The following values are all machine-learning estimates of the named functional's results, rather than calculations or measurements. Some random noise has been added.

Entry for the ZrW2/Si(001) heterointerface hosting the Cl_i defect (remark: an idealized interface): surrogate r2SCAN interfacial segregation energy = -4.2 eV.
The surrogate r2SCAN result for the best-site segregation energy of an interface between Er and Si(001) containing substitutional In (remark: an idealized interface) is -1.5 eV.
The surrogate r2SCAN data give the bulk-to-interface transfer energy (dopant energy at the best interface site minus that in the semiconductor) for Al on the Si sublattice at the SiGe(110) face beneath a layer of Pd2Si (Fe2P type) (remark: an idealized interface) as -0.97 eV.
The segregation energy that surrogate r2SCAN assigns to a single In atom replacing Si at the junction of Pd and Si(110) (remark: an idealized interface) is -1.5 eV.
If surrogate r2SCAN is used for S at a site normally held by Si where Cr3Si meets SiGe(110) (remark: an idealized interface), the resulting interfacial segregation energy is -1.6 eV.
Next is one S atom in an interstitial position at the CoSi2/Ge(111) interface (remark: an idealized interface), where surrogate r2SCAN puts the segregation energy per dopant atom at -1.6 eV.
